ML-r2SCAN+U gives RbMn2Tl2SnF9 (P-3m1) a mean electron mass of 0.7 m_e. ML-r2SCAN+rVV10 gives Fr2Rb5O2Cl3 (I4/mmm) a mean electron mass of 0.4 m_e. ML-r2SCAN meta-GGA gives YTaO4 (P2/c) a mean electron mass of 1.9 m_e. ML-r2SCAN meta-GGA predicts that La2Gd2ICl3O4 (Pnnm) has a mean electron mass of 16 m_e. ML-r2SCAN meta-GGA gives Mg3(BO3)As (P63/mmc) a mean electron mass of 0.4 m_e. ML-r2SCAN+rVV10 predicts that Ba2Ca2ZnCdSb4 (P312) has a mean electron mass of 0.3 m_e. ML-r2SCAN+U+rVV10 gives RbW2I8Cl2 (P21/m) a mean electron mass of 2.7 m_e. ML-r2SCAN meta-GGA gives Ba3Tb2O5I2 (I4/mmm) a mean electron mass of 0.6 m_e. ML-r2SCAN meta-GGA predicts that GeSi2H4 (P21/c) has a mean electron mass of 0.5 m_e. ML-r2SCAN+U+rVV10 predicts that LiTlMnI4 (I-4) has a mean electron mass of 2.7 m_e. ML-r2SCAN meta-GGA predicts that ZnV2O6 (P-1) has a mean electron mass of 4 m_e. ML-r2SCAN+rVV10 gives CsK3RbCuAs2 (Pmm2) a mean electron mass of 0.26 m_e. ML-r2SCAN+rVV10 predicts that Sr2CdP2 (Cmc21) has a mean electron mass of 0.23 m_e. ML-r2SCAN meta-GGA gives Ag5AsS4 (Cmc21) a mean electron mass of 0.3 m_e. ML-r2SCAN+rVV10 predicts that HgCd2Te3 (I-4m2) has a mean electron mass of 0.06 m_e. ML-r2SCAN+rVV10 gives Fr3Rb2La2Y3O10 (R-3m) a mean electron mass of 0.6 m_e. ML-r2SCAN+rVV10 gives Na2Ca3Cl8 (C2/m) a mean electron mass of 0.6 m_e. ML-HSE06 with spin-orbit coupling where it matters, over all directions gives MgCd7O8 (P3m1) a mean electron mass of 0.16 m_e. ML-r2SCAN+rVV10 predicts that CrMo2N6H6 (P63/mcm) has a mean electron mass of 1.3 m_e. ML-r2SCAN meta-GGA predicts that BaB4O6F2 (Cc) has a mean electron mass of 0.6 m_e. ML-r2SCAN meta-GGA gives CaHf4N6 (Cmcm) a mean electron mass of 0.7 m_e. ML-r2SCAN meta-GGA predicts that KLi2(OH)3 (P21/m) has a mean electron mass of 0.5 m_e. ML-r2SCAN+U predicts that Ni5Mo(BO4)6 (R3) has a mean electron mass of 10 m_e. ML-r2SCAN meta-GGA predicts that CdGaLaO4 (I-4) has a mean electron mass of 0.4 m_e.